compound & space group & system & functional & remark & result \\
\hline
Cs₂V₂SiNiF₁₂ & R3̄ & - & ML-r2SCAN+U & - & formation enthalpy -3.13 eV/atom \\
Ca₆Fe₄BiIr₃O₁₉ & P3 & - & ML-HSE06 hybrid DFT & - & predicted energy band gap 1.01 eV \\
Se₀.₈₁As₀.₁₆Si₀.₀₃ glass & - & - & ML-r2SCAN+D3 & a learned potential made the glass & E_form 0.01 eV/atom \\
strontium indium oxide (Sr₂In₂O₅) & Ima2 & Pt replacing Sr, in the growth limit that most favours this defect & ML-r2SCAN with HSE06 band edges & further charges may be stable & defect formation energy at mid-gap 1.99 eV \\
Ag3AsS4 & I-42m & Ag migration by the vacancy mechanism, charge: 1, path: the easiest & ML-HSE06 on a learned potential's paths & - & diffusion barrier 0.35 eV \\
BaZn₄Sn intermetallic & Pmma & - & ML-r2SCAN meta-GGA & - & shear elastic modulus 24.5 GPa \\
radium strontium zirconium oxide (RaSr₂ZrO₅) & P1̄ & - & ML-r2SCAN meta-GGA & - & average electron effective mass 0.68 m₀ \\
Ir (iridium) & Fm3̄m & Si in dilute solid solution & ML-r2SCAN meta-GGA & - & impurity solution energy relative to its pure element -0.43 eV \\